Estimates, from a fitted model

# ML-estimated lattice parameter c [Å]; ML-estimated compression modulus [GPa]
Hf0.95Fe6Zr0.05Ge6 (P6/mmm) | 8.22, 163
CuFe0.86Mn0.14O2 (#166) | 18.64, 152
YbMn2P2 (I4/mmm) | 7.58, 73
Pd9Bi2Zn3P7 (P-6) | 5.68, 117
Yb2Ga8Ru (P4/mmm) | 9.99, 82
Ba6Bi2PtCl2O12 (#164) | 10.62, 57
MgCoMo3S8 (#186) | 14.09, 81
Hf0.4SiPd0.6O4 (I41/amd) | 7.46, 174
TmZnSi (#191) | 5.51, 89
BaP4Rh6 (#187) | 3.731, 168
Tl3NdGe2O7 (#193) | 9.88, 54
SmTaVO (#129) | 10.51, 139
Ta0.6Ti2.4AlC2 (#194) | 20.47, 176
Er26In9Co8 (#127) | 6.15, 64
Ag4PdO4 (#87) | 7.29, 86
EuGa3(AlO3)4 (#155) | 10.52, 205